## Sr2GeMnSi2O10 (space group P-1, no. 2), Br substitutional on O
ML-HSE results
remark: further charges may be stable
transition level above valence band (+1/0): 2.19 eV

## Zn3Te2O (space group Cc, no. 9), Te-on-Zn antisite defect
ML-HSE results
remark: further charges may be stable
transition level above valence band (+1/0): 0.63 eV

## Cu2CdGeTe2S2 (space group C2), Sb on Ge's site
ML-r2SCAN with HSE06 band edges results
remark: further charges may be stable
transition level above valence band (+1/0): 0.61 eV

## ScWN3 (space group P21/m), interstitial H
ML-HSE results
remark: further charges may be stable
transition level above valence band (+1/0): 2.39 eV

## Sc4C3 (space group I-43d, no. 220), Hf substitutional on Sc
ML-r2SCAN with HSE06 band edges results
remark: further charges may be stable
transition level above valence band (+1/0): 1.00 eV

## InSbO4 (space group P21/c), Te on Sb's site
ML-HSE results
remark: further charges may be stable
transition level above valence band (+1/0): 2.71 eV

## Ca2SrO3 (space group P-3m1, no. 164), Cl substitutional on O
ML-HSE results
remark: further charges may be stable
transition level above valence band (+1/0): 5.06 eV

## La2O3 (space group Pccn, no. 56), Zr substitutional on La
ML-HSE results
remark: further charges may be stable
transition level above valence band (+1/0): 4.61 eV

## V2CdO6 (space group C2/m, no. 12), H at an interstitial site
ML-DD-RSH-CAM results
remark: further charges may be stable
transition level above valence band (+1/0): 2.04 eV

## InMg2PN4 (space group Pmn2_1, no. 31), Al substitutional on Mg
ML-r2SCAN with HSE06 band edges results
remark: further charges may be stable
transition level above valence band (+1/0): 3.16 eV

## Ge3N4 (space group Fd-3m), N on Ge's site
ML-HSE results
remark: further charges may be stable
transition level above valence band (+1/0): 1.63 eV

## WO2Br2 (space group Pmc21), interstitial Br
ML-r2SCAN+rVV10 with HSE06 band edges results
remark: further charges may be stable
transition level above valence band (+1/0): 1.62 eV